compound	space group	case	method	result
La3SbO	Pm-3m	(111) surface	ML-r2SCAN+rVV10	surface energy γ 0.95 J/m²
B<sub>7</sub>Ba<sub>8</sub>N<sub>17</sub>SrZr<sub>3</sub>	Pm-3m	-	ML-DFT-r2SCAN	hole mass 1.02 m_0